Machine-learning estimates, not calculations

estimated r2SCAN+rVV10 gives rutile-type RuO2(100) deposited on rhombohedral Ga2O3(10-11) (remark: this method failed a lab check: work of separation) a work of separation of 1.76 J/m².
estimated r2SCAN+rVV10 predicts that Pnma Ca2Ge(100) on F-43m SiC(110) has a work of separation of 1.56 J/m².